Estimated by a model fitted to DFT

compound & method & remark & interfacial work of separation [J/m2] \\
\hline
orthorhombic Pd2B(010)/C15 NdPt2(110) & ML-estimated r²SCAN+rVV10 & - & 3.07 \\
Sr(111) bonded to Ti-terminated Ti2GaC(0001) (211 MAX type) & ML-estimated r²SCAN+rVV10 & this method has passed no lab check, and failed one on pairs that react & 1.89 \\
cubic PtAl(100)/hexagonal MoC(11-20) & ML-estimated r²SCAN+rVV10 & - & 3.13 \\
rhombohedral BaTiF6(01-12)/hexagonal BaAgP(10-12) & ML-estimated r²SCAN+rVV10 & - & 0.72 \\
tetragonal MoO2(001)/trigonal La2O2S(0001) & ML-estimated r²SCAN+rVV10 & this method failed a lab check: work of separation & 1.28 \\
hexagonal WS2(0001)/sulvanite-type Cu3VSe4(110) & ML-estimated r²SCAN+rVV10 & - & 0.44 \\
I41md NbAs(103) on Pm-3n V3Sb(100) & ML-estimated r²SCAN+rVV10 & - & 2.97 \\
monoclinic ZrSe3(101)/perovskite YScO3(001) & ML-estimated r²SCAN+rVV10 & - & 0.75 \\
orthorhombic ZrTe5(010)/cubic ScSe(100) & ML-estimated r²SCAN+rVV10 & - & 0.55 \\
F-43m ZnTe(111)B on R-3m Sb2Te2Se(0001) & ML-estimated r²SCAN+rVV10 & - & 0.27 \\
tetragonal ZrSiSe(001)/pyrochlore Bi2Ir2O7(110) & ML-estimated r²SCAN+rVV10 & - & 1.23 \\
Fm-3m Al(110) on Pm-3m SrTiO3(110) & ML-estimated r²SCAN+rVV10 & this method failed a lab check: work of separation & 1.63 \\
P63/mmc Ti2AlC(0001) on Fd-3m LuRh2(110) & ML-estimated r²SCAN+rVV10 & - & 4.68 \\
I4/m Zr5Te4(110) on P4/mmm NbIr(101) & ML-estimated r²SCAN+rVV10 & - & 1.95 \\
trigonal Ta2C(0001)/hexagonal NbB2(10-11) & ML-estimated r²SCAN+rVV10 & - & 4.82 \\
Fm-3m Al(110) on Pmmn Cu3Al(100) & ML-estimated r²SCAN+rVV10 & - & 2.35 \\